Estimates from a network trained on simulations

## tetragonal F₄NaYb (I4₁/a), calculated at 300 K
ML-r²SCAN results
90% thermal conductivity accumulation frequency: 199 cm⁻¹

## monoclinic GaK₃O₃ (C2/m), calculated at 300 K
ML-r²SCAN results
90% thermal conductivity accumulation frequency: 236 cm⁻¹

## monoclinic KNdO₅Sr₂ (P2₁), calculated at 300 K
ML-r²SCAN results
90% thermal conductivity accumulation frequency: 205 cm⁻¹

## monoclinic BeCdTe₂ (Cm), calculated at 300 K
ML-r2SCAN+rVV10 results
90% thermal conductivity accumulation frequency: 80 cm⁻¹

## hexagonal BaCo₆O₁₁ (P6₃/mmc), calculated at 300 K
ML-r2SCAN+U results
90% thermal conductivity accumulation frequency: 248 cm⁻¹

## CaGaF5 (C2221), at 300 K
ML-r²SCAN results
90% thermal conductivity accumulation frequency: 220 cm⁻¹

## monoclinic Ag₈Al₈S₁₅Te (C2), calculated at 300 K
ML-r2SCAN+rVV10 results
90% thermal conductivity accumulation frequency: 195 cm⁻¹

## trigonal Cu₄MgO₅ (P3m1), calculated at 300 K
ML-r²SCAN results
90% thermal conductivity accumulation frequency: 200 cm⁻¹

## SbSCl (Pnma), at 300 K
ML-r2SCAN+rVV10 results
90% thermal conductivity accumulation frequency: 142 cm⁻¹

## monoclinic SSbSe (C2/m), calculated at 300 K
ML-r2SCAN+rVV10 results
90% thermal conductivity accumulation frequency: 103 cm⁻¹

## monoclinic F₆HgSn (P2₁), calculated at 300 K
ML-r2SCAN+U results
90% thermal conductivity accumulation frequency: 213 cm⁻¹

## monoclinic AlSc₂Se₁₀TlZn₄ (Pc), calculated at 300 K
ML-r²SCAN results
90% thermal conductivity accumulation frequency: 105 cm⁻¹

## orthorhombic GeN₄NiS₄ (Cmmm), calculated at 300 K
ML-r²SCAN results
90% thermal conductivity accumulation frequency: 173 cm⁻¹

## monoclinic Ba₃NP (Pm), calculated at 300 K
ML-r2SCAN+rVV10 results
90% thermal conductivity accumulation frequency: 186 cm⁻¹

## monoclinic O₆Y₃Zr (P2₁/m), calculated at 300 K
ML-r²SCAN results
90% thermal conductivity accumulation frequency: 193 cm⁻¹

## orthorhombic AlC₃La₃ (Pbcn), calculated at 300 K
ML-r²SCAN results
90% thermal conductivity accumulation frequency: 174 cm⁻¹

## monoclinic samarium hydroxide sulfate (P2₁/c), calculated at 300 K
ML-r²SCAN results
90% thermal conductivity accumulation frequency: 156 cm⁻¹

## hexagonal As₂CuRb (P6̄m2), calculated at 300 K
ML-r2SCAN+rVV10 results
90% thermal conductivity accumulation frequency: 100 cm⁻¹

## monoclinic Cu₂S₅Sr₂Th (C2/m), calculated at 300 K
ML-r²SCAN results
90% thermal conductivity accumulation frequency: 105 cm⁻¹

## monoclinic CaO₆PtSe₂ (C2/c), calculated at 300 K
ML-r²SCAN results
90% thermal conductivity accumulation frequency: 163 cm⁻¹

## triclinic CdGeK₂S₄ (P1), calculated at 300 K
ML-r²SCAN results
90% thermal conductivity accumulation frequency: 100 cm⁻¹

## rhombohedral scandium carbodiimide (R3̄c), calculated at 300 K
ML-r²SCAN results
90% thermal conductivity accumulation frequency: 245 cm⁻¹

## triclinic BaSi₂Sr₃ (P1), calculated at 300 K
ML-r²SCAN results
90% thermal conductivity accumulation frequency: 87 cm⁻¹

## monoclinic N₃Sr₂Ta (C2/c), calculated at 300 K
ML-r²SCAN results
90% thermal conductivity accumulation frequency: 209 cm⁻¹